Approximate values: calculated results with some random noise added.

The approximate hybrid DFT (HSE06) value of the (+/0) CTL below the CBM for Si on the Hf site in o-hafnium oxide (Pca2$_1$) is 5.39 eV.
For the S-F pair (S$_{N}$–F$_{i}$) in gallium nitride (remark: the host may rearrange around S_N–F_i(+2)), the approximate hybrid DFT (HSE06) (2+/0) CTL below the CBM is 2.9 eV.
The short answer is that the approximate hybrid DFT (HSE06) (0/−) CTL below the CBM for the vacancy-vacancy pair (Va$_{Al}$–Va$_{O}$) in theta-alumina is about 4.92 eV.
Result for the Ge-Ge pair (Ge$_{Zr}$–Ge$_{Zr}$) in monoclinic zirconia (P2$_1$/c), approximate hybrid DFT (HSE06) level, (0/2−) CTL below the CBM: 1.9 eV.
The predicted (3+/2+) CTL below the CBM for the Mn-Be pair (Mn$_{Ga}$–Be$_{i}$) in gallium nitride, using approximate hybrid DFT (HSE06), is about 3.5 eV.
The approximate hybrid DFT (HSE06) data give the (0/−) CTL below the CBM for Cu on the Zn site in zinc oxide (remark: at or just beyond a band edge in HSE06) as -0.3 eV.
In approximate hybrid DFT (HSE06), the (+/0) CTL below the CBM associated with the vacancy-vacancy pair (Va$_{O}$–Va$_{O}$) in ferroelectric orthorhombic hafnium oxide is 2.34 eV.
Estimated (+/−) CTL below the CBM for the Cl-Y pair (Cl$_{O}$–Y$_{Al}$) in α-alumina (R$\bar{3}$c) (remark: the host may rearrange around Cl_O–Y_Al(-1)) (approximate hybrid DFT (HSE06)): about -0.04 eV.
